Machine-learning estimates, not calculations

According to ML-r2SCAN+rVV10, the NdMg2(110)/TbAs(100) interface has a W_sep of 1.74 J/m^2.
At the ML-r2SCAN+rVV10 level, the BaCl2(001)/RbYS2(10-14) interface shows a W_sep of 0.46 J/m^2.
According to ML-r2SCAN+rVV10, the Pd3Te2(110)/Bi2O2Te(101) interface (remark: this method failed a lab check: work of separation) has a W_sep of 0.92 J/m^2.
At the ML-r2SCAN+rVV10 level, the ZrGe2(021)/Cu(111) interface shows a W_sep of 2.36 J/m^2.
According to ML-r2SCAN+rVV10, Fm-3m YB12(110) on P63/mmc TiSe(10-10) has a W_sep of 2.26 J/m^2.
At the ML-r2SCAN+rVV10 level, the Zr(10-10)/NbB2(0001) interface shows a W_sep of 7.3 J/m^2.
At the ML-r2SCAN+rVV10 level, the K(111)/Hf(10-11) interface shows a W_sep of 0.91 J/m^2.
At the ML-r2SCAN+rVV10 level, Pt(111) on Na2O(111) (antifluorite structure) (remark: this method failed a lab check: a work of adhesion's change between two substrates) shows a W_sep of 0.83 J/m^2.
At the ML-r2SCAN+rVV10 level, the AgGaTe2(101)/Li2Te(110) interface shows a W_sep of 0.33 J/m^2.
At the ML-r2SCAN+rVV10 level, the Fe(100)/tetragonal MoO2(100) interface shows a W_sep of 2.08 J/m^2.
At the ML-r2SCAN+rVV10 level, Pt3Sn(111) on a FeB-structured TiB(101) substrate (remark: this method has passed no lab check, and failed one on pairs that react) shows a W_sep of 3.63 J/m^2.
According to ML-r2SCAN+rVV10, the HgIn(01-12)/Sr2Nb5O9(001) interface has a W_sep of 1 J/m^2.
At the ML-r2SCAN+rVV10 level, the VTc(111)/GaSb(110) interface (remark: this method failed a lab check: work of separation) shows a W_sep of 3.11 J/m^2.
At the ML-r2SCAN+rVV10 level, the Sb2Te(0001)/Cu2MgSiS4(010) interface (remark: this method failed a lab check: work of separation) shows a W_sep of 0.3 J/m^2.
At the ML-r2SCAN+rVV10 level, the TaB(111)/PdCoO2(01-12) interface shows a W_sep of 3.16 J/m^2.
At the ML-r2SCAN+rVV10 level, P-3m1 SnSe2(0001) on Fm-3m LiF(100) shows a W_sep of 0.23 J/m^2.
At the ML-r2SCAN+rVV10 level, the Hf5Te4(110)/TaN(10-10) (P-6m2) interface shows a W_sep of 1.55 J/m^2.
According to ML-r2SCAN+rVV10, the NdScO3(100)/BeTe(110) interface has a W_sep of 1.71 J/m^2.
At the ML-r2SCAN+rVV10 level, the LiPb(11-20)/Ti5Si3(10-11) interface shows a W_sep of 1.89 J/m^2.
At the ML-r2SCAN+rVV10 level, the HfC(100)/IrO2(100) interface shows a W_sep of 2.56 J/m^2.
According to ML-r2SCAN+rVV10, the Pm(0001)/RuO2(110) interface has a W_sep of 4.78 J/m^2.
According to ML-r2SCAN+rVV10, the Pt(111)/TaIrTe4(001) interface has a W_sep of 1.65 J/m^2.
According to ML-r2SCAN+rVV10, the Y2SiO5(10-1)/InSe(0001) (P-6m2) interface has a W_sep of 0.26 J/m^2.
According to ML-r2SCAN+rVV10, the InF3(01-12)/CuGaSe2(103) interface has a W_sep of 0.82 J/m^2.
According to ML-r2SCAN+rVV10, the LaMg(111)/Mo5Si3(110) interface has a W_sep of 2.6 J/m^2.
At the ML-r2SCAN+rVV10 level, the SnO2(110)/CdO(100) interface shows a W_sep of 1.73 J/m^2.
At the ML-r2SCAN+rVV10 level, the LuS(100)/AlGaN2(010) [wurtzite (10-10)] interface (remark: this method failed a lab check: work of separation) shows a W_sep of 1.73 J/m^2.
According to ML-r2SCAN+rVV10, P63/mmc Mg(0001) on P42/nmc ZrO2(101) (remark: this method failed a lab check: work of separation) has a W_sep of 0.85 J/m^2.
At the ML-r2SCAN+rVV10 level, CuPd(110) on a bismite-structured Bi2O3(−101) substrate (remark: this method failed a lab check: a work of adhesion's change between two substrates) shows a W_sep of 1.08 J/m^2.
At the ML-r2SCAN+rVV10 level, the BaTe2(112)/Pr2O2Te(101) interface shows a W_sep of 0.73 J/m^2.
According to ML-r2SCAN+rVV10, the Ti3InN(110)/CsAu(110) interface (remark: this method failed a lab check: work of separation) has a W_sep of 1.59 J/m^2.
At the ML-r2SCAN+rVV10 level, Pm-3m Ni3Si(100) on P-62m Pt2Ge(10-11) shows a W_sep of 3.96 J/m^2.